Machine-learning estimates, not calculations

SnTe(110) on ScAuSn(110) by ML-predicted r2SCAN+rVV10 => work of separation 1.61 J/m²
YSi(001) on Sr₃GeO(010) by ML-predicted r2SCAN+rVV10 (remark: this method failed a lab check: work of separation) => work of separation 1.15 J/m²
YCrO₃(001) on ScNiBi(110) by ML-predicted r2SCAN+rVV10 => work of separation 1.77 J/m²
Sn(100) on hexagonal Si₃N₄(112̄0) by ML-predicted r2SCAN+rVV10 (remark: this method failed a lab check: work of separation) => work of separation 1.94 J/m²
CoSi(100) on TaB(111) by ML-predicted r2SCAN+rVV10 => work of separation 4.13 J/m²
CoSn₂(110) on ZrGe₂(010) by ML-predicted r2SCAN+rVV10 => work of separation 1.98 J/m²
Hf(101̄1) on Hf₃Te₂(001) by ML-predicted r2SCAN+rVV10 => work of separation 1.65 J/m²
Re(101̄0) on ZrAl₃(001) by ML-predicted r2SCAN+rVV10 => work of separation 4.57 J/m²
Zr₃AlN(001) on Mo₃Ge(111) by ML-predicted r2SCAN+rVV10 => work of separation 4.02 J/m²
Rh(111) on V-ended V3Si(001) (A15 structure) by ML-predicted r2SCAN+rVV10 (remark: this method has passed no lab check, and failed one on pairs that react) => work of separation 5.03 J/m²
W₂C(010) on FePd(001) by ML-predicted r2SCAN+rVV10 => work of separation 5.14 J/m²
Co(0001)/RuO₂(110) interface by ML-predicted r2SCAN+rVV10 (remark: this method has passed no lab check, and failed one on pairs that react) => work of separation 2.8 J/m²
TiSi₂(010) [Cmcm] on Y₄C₅(110) by ML-predicted r2SCAN+rVV10 => work of separation 2.77 J/m²
Co(0001)/O-ended PdCoO₂(0001) interface by ML-predicted r2SCAN+rVV10 (remark: this method has passed no lab check, and failed one on pairs that react) => work of separation 3.41 J/m²
Cr(110)/MgB₂(101̄1) interface by ML-predicted r2SCAN+rVV10 (remark: this method has passed no lab check, and failed one on pairs that react) => work of separation 4.04 J/m²
Ga(010) on BaF2(110) (fluorite structure) by ML-predicted r2SCAN+rVV10 (remark: this method failed a lab check: a work of adhesion's change between two substrates) => work of separation 0.4 J/m²
trigonal GeO₂(101̄0) on RbLaS₂(101̄4) by ML-predicted r2SCAN+rVV10 => work of separation 1.16 J/m²
Zn₂SnO₄(101) [spinel (111)] on V₂O₅(001) by ML-predicted r2SCAN+rVV10 => work of separation 0.55 J/m²
PdSi(101) on Ba₃As₁₄(011) by ML-predicted r2SCAN+rVV10 (remark: this method failed a lab check: work of separation) => work of separation 0.64 J/m²
K₂PtS₂(011) on SiSe₂(010) by ML-predicted r2SCAN+rVV10 => work of separation 0.23 J/m²
Pm-3m SrMg(100) on F-43m AgI(100) by ML-predicted r2SCAN+rVV10 (remark: this method failed a lab check: work of separation) => work of separation 1.58 J/m²
Co(0001)/IrSi(011) interface by ML-predicted r2SCAN+rVV10 (remark: this method has passed no lab check, and failed one on pairs that react) => work of separation 3.52 J/m²
Mo₂C(111) on NbSb₂(001) by ML-predicted r2SCAN+rVV10 => work of separation 3.67 J/m²
I4/mmm TiAl3(101) on P63mc PbI2(0001) by ML-predicted r2SCAN+rVV10 (remark: this method failed a lab check: work of separation) => work of separation 0.63 J/m²